Q: What does ML-DFT-r2SCAN give for 6H-SiC(0001) contacted by CuS2?
A: The interfacial energy γ is 0.86 J/m^2.

Task: estimate the ML-DFT-r2SCAN result for InGaAs2(110) contacted by WIr.
Answer: interfacial energy γ 1.25 J/m^2

Q: What does ML-DFT-r2SCAN give for CdS(10-10) contacted by ScAs?
A: The interfacial energy γ is -0.35 J/m^2.

Task: estimate the ML-DFT-r2SCAN result for Ge(100) contacted by LaSn3.
Answer: interfacial energy γ 0.28 J/m^2

Task: estimate the ML-DFT-r2SCAN result for CdTe(110) contacted by Ca2In.
Answer: interfacial energy γ -1.82 J/m^2

Q: What does ML-DFT-r2SCAN give for c-BN(110) contacted by Hf4CuSi4?
A: The interfacial energy γ is 2.99 J/m^2.

Q: What does ML-DFT-r2SCAN give for BeTe(001) contacted by YC2?
A: The interfacial energy γ is -0.46 J/m^2.

Task: estimate the ML-DFT-r2SCAN result for CdS(0001) contacted by Zr2Ni.
Answer: interfacial energy γ -1.36 J/m^2

Task: estimate the ML-DFT-r2SCAN result for Si(110) contacted by IrSn2.
Answer: interfacial energy γ 0.57 J/m^2

Q: What does ML-DFT-r2SCAN give for InGaP2(001) contacted by LaTe?
A: The interfacial energy γ is -0.02 J/m^2.

Q: What does ML-DFT-r2SCAN give for LaOs2 on diamond(001)?
A: The interfacial energy γ is 3.32 J/m^2.

Task: estimate the ML-DFT-r2SCAN result for CdZnTe2(001) contacted by ScCu2Ga.
Answer: interfacial energy γ -0.10 J/m^2